Estimated by a model fitted to DFT

With ML-predicted HSE06, we obtain for a complex of a beryllium interstitial and interstitial oxygen in alpha-Ge (remark: shallow levels aren't counted) a +2/0 transition level relative to the CBM (downward) of 0.41 eV. With estimated HSE06, we obtain for a complex of Hf on the Zr site and a Lu atom occupying a Zr site in monoclinic ZrO2 a binding energy (positive if they attract) (Hf_Zr(0) + Lu_Zr(-1) → Hf_Zr–Lu_Zr(-1)) of 0 eV.